Crystal; Symmetry; System; Functional; Remark; Result
GdMg2Si2Mo3Pt3(10-2) surface; #10; -; ML-r2SCAN meta-GGA; -; specific surface energy 1.79 J/m²
Li2HgSnTe4; #82; Vac_Te^{0}, Te-rich limit; ML-r2SCAN+rVV10; -; formation energy E_f 1.50 eV
a-Ge24Sb16S60 (at.%); -; -; ML-r2SCAN+D3; a learned potential made the glass; predicted E_g excluding tail states 2.04 eV
amorphous Si57B19Al18Ta6 oxide; -; -; ML-r2SCAN with HSE06's shift; "a learned potential made the glass; this method failed a lab check"; predicted optical band gap (Tauc) 5.90 eV